# ML estimates for real and hypothetical materials (not first-principles results)

a VPt2/6H-SiC (000-1) stack was studied in ML-r²SCAN with HSE06 band edges (remark: this method failed a lab check), where its electron barrier equals 0.89 eV. Within ML-r²SCAN+rVV10 with HSE06 band edges, Ta_Mg in Mg3Se2S (space group Cc, monoclinic) (remark: further charges may be stable) is found to have a transition level above valence band (+1/0) of 2.63 eV. β-AlxIn1−xGaO3 (x = 0.5)/β-(AlxGa1−x)2O3 (x = 0.25) on a (−201) β-Al0.5Ga1.5O3 substrate was studied in an ML model of a dielectric-dependent hybrid + SOC (remark: this method failed a lab check), where its hole barrier from the first layer into the second equals 0.48 eV. Within ML-r2SCAN meta-GGA, the (110) facet of TcO(PO4) (space group P4/n, tetragonal) is found to have an ionization energy of 6.92 eV. Sr2Sn3O9 (space group P2_1, monoclinic) was studied in ML-r²SCAN+U, with HSE06's ε∞, where its static dielectric constant equals 12.7. Within ML-r2SCAN meta-GGA, the (100) surface of TaAl6Si12O2 (space group C2/m) is found to have a work function of 4.53 eV. Vac_Ge in Be2GeSe4 (space group I-4, tetragonal) (at the chemical potential limit most favorable to the defect) was studied in ML-r²SCAN with HSE06 band edges (remark: further charges may be stable), where its formation energy with Fermi level in mid gap equals 2.41 eV. non-crystalline boron silicon aluminum phosphorus oxide (Si/(B+Si+Al+P) = 0.34, Al/(B+Si+Al+P) = 0.19, P/(B+Si+Al+P) = 0.12) was studied in ML-r²SCAN with HSE06's shift (remark: a learned potential made the glass; this method failed a lab check), where its estimated Tauc gap equals 7.53 eV. Within ML-r²SCAN+rVV10 with HSE06 band edges, P4_2/mnm SnO2 (101) on top of R-3c LaAlO3 (01-12) is found to have a valence offset (film less substrate) of -0.76 eV. The (11-20) surface of CdMgSe2 (space group P3m1) (from the bulk band edges) was studied in ML-HSE06 hybrid DFT, where its ionization energy equals 6.43 eV. Within ML-r²SCAN+rVV10, non-crystalline tantalum boron oxide (Ta0.88B0.12O2.38) (remark: a learned potential made the glass) is found to have a formation energy of -2.96 eV/atom. Within ML-r²SCAN with HSE06's shift, non-crystalline Se-Ge-Ga (27 at.% Ge and 22 at.% Ga, balance Se) (remark: a learned potential made the glass; this method failed a lab check) is found to have an estimated Tauc gap of 1.06 eV. Al on Hf's site in Hf3ZrO8 (space group I-42m) (in the growth that favours it most) was studied in ML-r²SCAN with HSE06 band edges (remark: further charges may be stable), where its formation energy with Fermi level in mid gap equals 0.18 eV. Pt2LiSn (space group Fm-3m) was studied in ML-r2SCAN meta-GGA, where its shear modulus equals 25.8 GPa. C2/m CuAl (11-2)/P6_3/mmc Re (10-10) was studied in ML-r²SCAN+rVV10 (remark: this method failed a lab check), where its work of separation equals 4.29 J/m². Within an ML model of a dielectric-dependent hybrid + SOC, NaTaO3/NaNbxSb1−xO3 (x = 0.75) on a (001) NaTaO3 substrate (remark: this method failed a lab check) is found to have a hole barrier from the first layer into the second of -0.05 eV. K2TiHF7(103) (space group P-1, triclinic) (from the bulk band edges) was studied in ML-r2SCAN meta-GGA, where its ionization energy equals 9.16 eV. P4_2/mnm RuO2 (110)/I4/mmm TiGa3 (101) was studied in ML-r²SCAN+rVV10 (remark: this method failed a lab check), where its work of separation equals 3.30 J/m². Cu2HgBeTe4 (space group R3) was studied in ML-r²SCANh, where its formation energy equals -0.18 eV/atom. amorphous SiO2/HfO2 with a mixed-oxide dipole layer (50% Al, 50% Y) was studied in ML-r2SCAN meta-GGA (remark: a learned potential made the glass; this method failed a lab check; the HfO2 is largely crystalline), where its threshold shift equals -0.171 V. Within ML-r²SCAN+rVV10 with HSE06 band edges, Al(111) on C(110) (diamond structure) is found to have an electron barrier of 4.15 eV. Sr4Zn2IrSi5 (space group P-6m2, hexagonal) was studied in ML-r2SCAN meta-GGA, where its estimated band gap equals 0.00 eV. Be2CePtO6(111) (space group Fm-3m, cubic) (from the bulk band edges) was studied in ML-r2SCAN meta-GGA, where its ionization energy equals 6.37 eV. Within ML-r2SCAN meta-GGA, Cr12Ga6Ni2N3O (space group P-4m2, tetragonal) is found to have a bulk modulus of 131 GPa. monolayer BiOCl on a VTe2 electrode was studied in ML-r²SCAN+rVV10, where its unrelaxed work of separation equals 0.22 J/m². Within ML-r²SCAN+rVV10, bilayer ZrAsS3 (remark: this method failed a lab check) is found to have a work of separation of 0.275 J/m². non-crystalline zirconium tellurium boron oxide (Te/(Zr+Te+B) = 0.24, B/(Zr+Te+B) = 0.07) was studied in ML-r²SCAN+rVV10 (remark: a learned potential made the glass), where its formation energy equals -2.94 eV/atom. Mg3Zr10Co3Mo (space group Cmmm, orthorhombic) was studied in ML-r2SCAN meta-GGA, where its plasma frequency equals 2.20 eV. Within ML-r2SCAN meta-GGA, a-Zr-La-Mo (14 at.% La and 11 at.% Mo, balance Zr) (remark: a learned potential made the glass; the modulus is about 15% above a fully relaxed glass's) is found to have a Young's modulus of 53 GPa. InxGa1−xSb (x = 0.0625)/In0.25Al0.75As0.375Sb0.625 on a (001) InP0.75Sb0.25 substrate was studied in ML-HSE06 + SOC (remark: this method failed a lab check), where its electron barrier from the first layer into the second equals 0.35 eV. KxAg1−xNbO3 (x = 0.5)/PbZrO3 on a (001) K0.5Ag0.5Ta0.75Sb0.25O3 substrate was studied in an ML model of a dielectric-dependent hybrid + SOC (remark: this method failed a lab check), where its hole barrier from the first layer into the second equals -0.52 eV. BiSAt (space group P2_1/m, monoclinic) was studied in ML-r²SCAN+rVV10, where its bulk modulus equals 21.8 GPa.